Estimates from a network trained on simulations:

compound, symmetry, system, functional, result
Li2CdGeS4, Pna21, T = 300 K, ML-r2SCAN meta-GGA, median lifetime of heat-carrying phonons 47 ps
Ca10Hf5Ag12Hg3, I4/m, -, ML-r2SCAN meta-GGA, elastic constant C13 42 GPa